{"compound": "interface between ScPt and ZnO (0001)", "method": "ML-r²SCAN", "interfacial energy γ [J m⁻²]": -3.50}
{"compound": "interface between Mo and 6H-SiC (000-1)", "method": "ML-r²SCAN", "interfacial energy γ [J m⁻²]": 1.83}
{"compound": "interface between Rh2Sn and CdSe (000-1)", "method": "ML-r²SCAN", "interfacial energy γ [J m⁻²]": 0.74}
{"compound": "interface between Nb3Ga and AlSb (001)", "method": "ML-r²SCAN", "interfacial energy γ [J m⁻²]": 0.75}
{"compound": "interface between PtCoO2 and Ge (111)", "method": "ML-r²SCAN", "interfacial energy γ [J m⁻²]": -1.96}
{"compound": "interface between Au3Zn and CdS (0001)", "method": "ML-r²SCAN", "interfacial energy γ [J m⁻²]": 0.42}
{"compound": "interface between PdSn and AlGaN2 (0001)", "method": "ML-r²SCAN", "interfacial energy γ [J m⁻²]": 1.70}
{"compound": "interface between PdCoO2 and ZnTe (110)", "method": "ML-r²SCAN", "interfacial energy γ [J m⁻²]": -1.16}
{"compound": "interface between Er5Ga3 and c-BN (110)", "method": "ML-r²SCAN", "interfacial energy γ [J m⁻²]": 2.32}
{"compound": "interface between NiBi2 and ZnTe (001)", "method": "ML-r²SCAN", "interfacial energy γ [J m⁻²]": 0.50}
{"compound": "interface between ScSi and ZnO (10-10)", "method": "ML-r²SCAN", "interfacial energy γ [J m⁻²]": -3.08}
{"compound": "interface between RhAs and InGaAs2 (001)", "method": "ML-r²SCAN", "interfacial energy γ [J m⁻²]": 0.82}
{"compound": "interface between NbH2 and Si (111), with S segregation", "method": "ML-r²SCAN", "interfacial energy γ [J m⁻²]": 0.61}
{"compound": "interface between CuS2 and GaAs (001)", "method": "ML-r²SCAN", "interfacial energy γ [J m⁻²]": -0.01}
{"compound": "interface between NiAl and Si (110), with Ti segregation", "method": "ML-r²SCAN", "interfacial energy γ [J m⁻²]": 0.71}
{"compound": "interface between AuCu and ZnS (110)", "method": "ML-r²SCAN", "interfacial energy γ [J m⁻²]": 1.04}
{"compound": "interface between Hf5Sn3 and diamond (001)", "method": "ML-r²SCAN", "interfacial energy γ [J m⁻²]": 3.24}
{"compound": "interface between Hf5Ga3 and H-terminated diamond (111)", "method": "ML-r²SCAN", "interfacial energy γ [J m⁻²]": 0.73}
{"compound": "interface between Nb and CdZnTe2 (001)", "method": "ML-r²SCAN", "interfacial energy γ [J m⁻²]": 0.56}
{"compound": "ScGe on ZnO(000-1)", "method": "ML-r²SCAN", "interfacial energy γ [J m⁻²]": -5.36}
{"compound": "interface between ZrPt3 and c-BN (110)", "method": "ML-r²SCAN", "interfacial energy γ [J m⁻²]": 3.76}
{"compound": "V5Si3 on H-terminated diamond(001)", "method": "ML-r²SCAN", "interfacial energy γ [J m⁻²]": 2.76}
{"compound": "RhSi on N-terminated diamond(110)", "method": "ML-r²SCAN", "interfacial energy γ [J m⁻²]": 5.07}
{"compound": "YRh5 on 4H-SiC(0001)", "method": "ML-r²SCAN", "interfacial energy γ [J m⁻²]": -0.46}
{"compound": "Ir on CdS(000-1)", "method": "ML-r²SCAN", "interfacial energy γ [J m⁻²]": 1.45}
{"compound": "interface between TaAl3 and Cd2SeTe (001)", "method": "ML-r²SCAN", "interfacial energy γ [J m⁻²]": 1.06}
{"compound": "Ti2Ga3 on In2AsP(110)", "method": "ML-r²SCAN", "interfacial energy γ [J m⁻²]": 0.70}
{"compound": "interface between Rh2P and Ge (001)", "method": "ML-r²SCAN", "interfacial energy γ [J m⁻²]": 0.81}
{"compound": "HfH2 on AlSb(110)", "method": "ML-r²SCAN", "interfacial energy γ [J m⁻²]": 1.11}
{"compound": "interface between WIr3 and ZnO (0001)", "method": "ML-r²SCAN", "interfacial energy γ [J m⁻²]": 2.40}
{"compound": "Er3Si5 on 6H-SiC(0001)", "method": "ML-r²SCAN", "interfacial energy γ [J m⁻²]": 1.35}
{"compound": "NiGa on CdZnTe2(110)", "method": "ML-r²SCAN", "interfacial energy γ [J m⁻²]": 0.99}